Approximate values from a learned model for possibly hypothetical materials.

Task: estimate the ML-r2SCAN with HSE06 band edges result for N-terminated diamond(001) with a CoSi2 overlayer (remark: this method failed a lab check).
Answer: hole barrier height 2.16 eV

Q: What does ML-r2SCAN with HSE06 band edges give for AlGaN2(10-10) with a V3Pt overlayer (remark: this method failed a lab check)?
A: The hole barrier height is 2.58 eV.